Estimates, from a fitted model

For each compound: ML-estimated modulus of elasticity [GPa]; ML-estimated thermal conductivity λ [W/m·K]; ML-estimated mean atomic volume [Å³]; ML-estimated formation enthalpy [eV/atom]; ML-estimated Debye characteristic temperature [K]
Fe2BrB4 208, 12, 10.36, -0.38, 558
K3Bi2H3SeO9 37.6, 0.72, 15.21, -1.40, 234
Ca4B3H2O2 127, 4.5, 13.45, -1.48, 557
Zr1.31Ni2Sn1.69 (space group P42/mnm) 178, 13, 16.97, -0.62, 349
GaB1.88Ni0.12 242, 33, 9.82, -0.06, 636
Ni2Ge 135, 22, 11.61, -0.31, 339
Mn7O3 (space group Pnma) 166, 6.9, 11.84, -1.06, 442
Pt-Sn compound Pt6Sn5 140, 25, 19.33, -0.57, 228
Pd0.7Pt0.3 156, 64, 14.82, -0.02, 267
Ti3I4O16 73, 1.3, 14.27, -1.48, 311
SiSn2 (space group Pbca) 77, 9, 28.3, 0.03, 273
Ti0.36Ta0.43V0.147Co0.063C 479, 16, 10.41, -0.74, 665
Fe1.9Ru0.1P (iron ruthenium phosphide) (space group Pnma) 240, 4.0, 11.34, -0.46, 506
YB2Os2 200, 20, 14.29, -0.46, 338
Gd3Co1.6Ni0.4 55, 2.6, 23.0, -0.20, 188
Sc3GaN (space group Pm-3m) 225, 26, 16.67, -1.24, 543
Ti2IrS (titanium iridium sulfide) 204, 8, 15.17, -1.11, 340
Ba0.92Ni4Sb7.14Sn4.86 112, 15, 23.3, -0.31, 266
Lu3Ga5S12 (lutetium gallium sulfide) (space group Ia-3d) 87, 2.4, 21.1, -1.43, 307
VGe2 (vanadium digermanide) 252, 10, 14.89, -0.17, 492
Hf-Sn compound Hf5Sn6 147, 9, 21.9, -0.47, 252
Ti3Si0.64Ge0.36C2 322, 33, 12.07, -0.90, 745
TaNbB2S8 56, 3.5, 19.93, -0.82, 277
HfSb2O7 250, 9, 11.98, -2.23, 496
BeNiP (beryllium nickel phosphide) (space group F-43m) 168, 28, 11.26, -0.48, 505
SnSiO4 195, 20, 11.61, -2.50, 571
PdTiNi2Sb2 (palladium titanium nickel antimonide) 134, 12, 16.96, -0.51, 286
Zr3Si0.19Ge0.81C2 277, 24, 15.05, -1.00, 559
YB2In2 126, 34, 16.55, -0.40, 335
Al2Si (space group I4/mcm) 91, 78, 17.16, 0.00, 452
RbFeSb (rubidium iron antimonide) 34.1, 3.2, 30.3, -0.25, 173
Ba3ZrTe5 (barium zirconium telluride) 45.6, 0.52, 36.3, -1.68, 172